According to ML-DFT-r2SCAN, rhombohedral Al4YN5 (space group R3m, no. 160) (remark: without LO-TO splitting) has a highest optical phonon frequency at Γ of 808 cm^-1.